{"compound": "Ru4Sr5O15", "space_group": "#165", "method": "ML-r2SCAN shifted to the HSE06 gap", "direct absorption onset at α = 1 μm⁻¹ [eV]": 2.0}